# Surrogate-model predictions for known or invented materials (not first-principles results)

ML-r²SCAN+rVV10 run on ML BiOI/Td-WTe2 interface finished: rigid work of separation = 0.21 J/m²
ML-r2SCAN run on Al16.9Si12Lu8.6O62.4 glass (remark: a learned potential made the glass) finished: estimated band gap including tail states = 4.36 eV
ML-r2SCAN run on LaAlGe3 in I4mm finished: estimated energy gap = 0.00 eV
ML-r²SCAN with HSE06 band edges run on V2H on c-BN(110) (remark: this method failed a lab check) finished: electron barrier height = 3.23 eV
ML-r²SCAN+rVV10 with HSE06 band edges run on orthorhombic Sr5Ga2Sb6 in #55, point defect V_Ga (remark: further charges may be stable) finished: (+/0) charge transition level above the VBM = 0.28 eV
ML-r2SCAN run on PtAl2 on InGaP2(110) finished: interfacial energy σ = 0.85 J/m²
ML-r²SCAN with HSE06's shift run on W18Si9.3O72.7 glass (remark: a learned potential made the glass; this method failed a lab check) finished: estimated Tauc optical gap = 4.16 eV
ML-HSE06 run on La3LuTaV3Re4W6 in P4mm finished: estimated energy gap = 0.00 eV
ML-r²SCAN with HSE06's shift run on Al28.6B6.7Si3.9O60.8 glass (remark: a learned potential made the glass; this method failed a lab check) finished: estimated Tauc optical gap = 6.04 eV
ML-r²SCAN+rVV10 run on R-3m YOF(0001) on P63/m Si3N4(10-10) (remark: this method failed a lab check) finished: work of separation per unit area = 1.40 J/m²
ML-r²SCAN+rVV10 run on boron-tellurium-selenium glass (20 at.% B, 25 at.% Te and 55 at.% Se) (remark: a learned potential made the glass) finished: density = 4.34 g/cc
ML-r²SCAN+rVV10 with HSE06 band edges run on film of cubic Ge(111) on monoclinic BiSe2(10-1) finished: valence band offset of Ge with respect to BiSe2 = 0.47 eV
ML-r²SCAN with HSE06's shift run on amorphous Hf92Ni8 oxide (remark: a learned potential made the glass; this method failed a lab check) finished: estimated Tauc optical gap = 4.99 eV
ML-r²SCAN+rVV10 with HSE06 band edges run on film of tetragonal Cu2WS4(001) on tetragonal Sr3Ti2O7(001) finished: valence band offset of Cu2WS4 with respect to Sr3Ti2O7 = -1.07 eV
ML-r²SCAN with hybrid band edges run on amorphous ErHoO3 on InGaAs2 (remark: a learned potential made the glass; this method failed a lab check; 4f levels left out) finished: electron injection barrier = 2.52 eV
ML-r²SCAN on a learned potential's paths run on Ca2GeO4 in P21/c, Ca migration by the vacancy mechanism, charge: 2, path: the easiest finished: E_mig = 1.31 eV